Surrogate-model predictions

- Fm-3m Au(111)/Fm-3m Ir2P(100) stack: ML-estimated r²SCAN+rVV10 interfacial work of separation 3.1 J m-2
- Pnma Ca2SiO4(010) on P63/mmc K3P(10-10): ML-estimated r²SCAN+rVV10 interfacial work of separation 0.9 J m-2
- Os(0001) deposited on TiSi-terminated Mn5Si3-structured Ti5Si3(10−11): ML-estimated r²SCAN+rVV10 (remark: this method has passed no lab check, and failed one on pairs that react) interfacial work of separation 4.2 J m-2
- Fm-3m Al(100) on I41md NbP(101): ML-estimated r²SCAN+rVV10 interfacial work of separation 2.6 J m-2
- Cmcm YGe3(001) on Fm-3m VN(100): ML-estimated r²SCAN+rVV10 interfacial work of separation 1.4 J m-2
- Re(0001) deposited on B-type pentoxide-structured Nb2O5(110): ML-estimated r²SCAN+rVV10 (remark: this method failed a lab check: a work of adhesion's change between two substrates) interfacial work of separation 1.7 J m-2
- I4/mcm Ta2B(101)/P-3m1 Ti2O(0001) stack: ML-estimated r²SCAN+rVV10 interfacial work of separation 4.7 J m-2
- Im-3m Li(111) on P4/mmm TiAl(110): ML-estimated r²SCAN+rVV10 interfacial work of separation 1.8 J m-2